Machine-learning estimates, not calculations

crystal, method, ideal work of separation [J/m²]
W(100) (Im-3m) covered by Ir₃Si(001) (I4/mcm), ML-estimated r2SCAN+rVV10, 6.52